These calculated values have been blurred a little, so none is exact

approximate r2SCAN predicts that P$_\text{i}$ migration in orthorhombic disilicon dinitride oxide in Cmc2$_1$, orthorhombic (-1 charge state) has a barrier to migration in the [0 0 1] direction of 1.56 eV. approximate r2SCAN predicts that Pd migration by the interstitial mechanism in HfZrO4 in Pc (ordered ferroelectric, charge +2) has a barrier to migration in the [1 0 0] direction of 1.93 eV. approximate HSE06 gives the N$_\text{C}$-B$_\text{C}$ complex in 3C-silicon carbide in F-43m, cubic a pairing energy (neutral pair from neutral constituents, energy cost of separating the pair) of 2.16 eV. approximate HSE06 predicts that a vacancy of Mg next to interstitial H in MgO in Fm-3m has a pairing energy (p-type limit, E$_F$ = E$_v$, energy cost of separating the pair) of 1.49 eV. approximate HSE06 predicts that the N$_\text{Si}$-Au$_\text{Si}$ complex in c-silicon has a pairing energy (neutral pair from neutral constituents, energy cost of separating the pair) of 1.37 eV. approximate HSE06 gives F on O's site next to interstitial H in bixbyite In2O3 in Ia-3 a pairing energy (Fermi level at the host's own trapped hole's level, energy cost of separating the pair) of -0.61 eV. approximate HSE06 predicts that the Ta$_\text{Hf}$-La$_\text{Hf}$ complex in o-hafnium oxide in Pca2$_1$, orthorhombic (remark: some electrons of La_Hf–Ta_Hf(-5) may be the host's own; La_Hf–Ta_Hf(-5) may not be converged; some electrons of La_Hf–Ta_Hf(-6) may be the host's own; La_Hf–Ta_Hf(-6) may not be converged) has a transition level (6−/5−) below E$_c$ of -0.33 eV. approximate r2SCAN predicts that Sn$_\text{i}$ migration in ordered crystalline IGZO in P2/m, monoclinic (+2 charge state) (remark: r2SCAN's barrier changed by -0.48 eV from the smaller supercell to the larger, so it may not be converged in the cell's size; In r2SCAN a form with the displaced host atom further from the guest, or the host further rearranged, lies up to 0.3 eV below the lowest compact form) has a barrier to migration in the [0 1 0] direction of 1.96 eV.